Machine-learning estimates, not calculations

Ti(0001)–NiGe(011) (MnP structure) interface | estimated r2SCAN+rVV10 (remark: this method has passed no lab check, and failed one on pairs that react) | separation work: 3.8 J/m2
trigonal Ag$_2$F(10-10)/TiSi$_2$(010) [Fddd] stack | estimated r2SCAN+rVV10 | ideal work of separation (W$_{sep}$): 2.2 J/m2